In place of calculations or measurements, all entries below give a machine-learned model's estimate of what the named method would yield. Some random noise has been added.

The short answer is that the ML-r2SCAN energy of segregation (dopant at the optimal interface site minus dopant in the semiconductor) for an interface between amorphous Ga2O3 and Ge(001) containing an interstitial Cu atom (remark: an idealized interface; a learned potential made the glass) is -1.3 eV.
[ML-r2SCAN] The interface segregation energy for interstitial H at the buried interface of Lu-covered Si(111) (remark: an idealized interface) is -1.4 eV.
For the dopant segregation energy (positive if the dopant prefers the semiconductor interior to every interface site) for Sn on the Ge sublattice sitting between the Mg film and the Ge(001) surface (remark: an idealized interface), the ML-r2SCAN value is -0.25 eV.
With ML-r2SCAN, the interfacial dopant segregation energy for P on the Si sublattice sitting between the amorphous Y0.8Al0.2O1.5 film and the Si(001) surface (remark: an idealized interface; a learned potential made the glass) is about -0.5 eV.
